Rough figures, taken from calculations and perturbed at random

At the approximate HSE06 level, the Mg-B pair (MgC–BC) in cubic diamond (carbon) shows an E(+1/0) - E_VBM of 0.92 eV.
At the approximate HSE06 level, the vacancy-Ag pair (VTe–AgCd) in sphalerite-type cadmium telluride shows an E(+1/-1) - E_VBM of 1.63 eV.
According to approximate HSE06, the In-B pair (InSi–BSi) in diamond cubic silicon (Fd-3m) has an acceptor ionization energy (0/-1) of 0.27 eV.
At the approximate HSE06 level, the vacancy-Li pair (VGa–LiZn) in monoclinic IGZO (InGaZnO4) (P2/m) (ordered alloy structure) (remark: the host may rearrange around Li_Zn–v_Ga(-1); Li_Zn–v_Ga(-3) can rearrange into a lower defect; Li_Zn–v_Ga can rearrange into a lower defect) shows an E(-1/-3) - E_VBM of 2.48 eV.
According to approximate HSE06, Al on Y's site next to interstitial H in cubic Y2O3 (Ia-3) has an E(+1/-1) - E_VBM of 3.75 eV.
According to approximate HSE06, the Zn-Na pair (ZnCu–NaCu) in cuprite copper(I) oxide has an acceptor ionization energy (0/-1) of 2.01 eV.
At the approximate HSE06 level, the vacancy-Si pair (VN–SiN) in beta-silicon nitride (remark: Si_N–v_N(-4) may not be converged; at or just beyond a band edge in HSE06) shows an E(-3/-4) - E_VBM of 5.72 eV.
According to approximate HSE06, vanadium replacing Si neighboring F replacing C in 4H-silicon carbide (P63mc) (remark: F_C–vanadium_Si(+4) may not be converged) has an E(+4/+3) - E_VBM of 0.55 eV.
At the approximate HSE06 level, the P-Mg pair (PIn–MgIn) in zinc blende indium phosphide shows an acceptor ionization energy (0/-1) of 1.64 eV.
According to approximate HSE06, the Ga-Al pair (GaZr–AlZr) in baddeleyite (zirconium dioxide) (remark: the host may rearrange around Al_Zr–Ga_Zr(+2); the host may rearrange around Al_Zr–Ga_Zr(+1)) has an E(+2/+1) - E_VBM of 0.61 eV.
At the approximate HSE06 level, the Sn-N pair (SnHf–NO) in monoclinic hafnia shows an E(+4/+2) - E_VBM of 1.51 eV.
At the approximate HSE06 level, Cl on S's site next to Re on Mo's site in 2H-MoS2 (P63/mmc) shows an E(+2/+1) - E_VBM of -0.44 eV.
At the approximate HSE06 level, the Mg-F pair (MgAl–FO) in rhombohedral perovskite LAO shows an E(+1/0) - E_VBM of 0.4 eV.
At the approximate HSE06 level, the Mn-C pair (MnGa–CN) in wurtzite gallium nitride (P63mc) shows an E(+1/0) - E_VBM of 1.87 eV.
According to approximate HSE06, the Y-C pair (YHf–CO) in monoclinic HZO (HfZrO4) (Pc) (ordered alloy structure) (remark: the host may rearrange around C_O–Y_Hf(+3)) has an E(+3/+1) - E_VBM of 3.34 eV.
According to approximate HSE06, the F-Zn pair (F_i–Zn_In) in bixbyite indium(III) oxide (remark: Zn_In–F_i can rearrange into a lower defect) has an E(-1/-2) - E_VBM of 1.43 eV.
At the approximate HSE06 level, the Cu-Mg pair (Cu_i–Mg_Si) in quartz (silica) (P3221) (remark: Mg_Si–Cu_i(0) can rearrange into a lower defect; Mg_Si–Cu_i can rearrange into a lower defect) shows an acceptor ionization energy (0/-1) of 4.56 eV.
At the approximate HSE06 level, C replacing O (CO) in α-aluminum oxide (R-3c) shows an E(+3/+2) - E_VBM of 2.16 eV.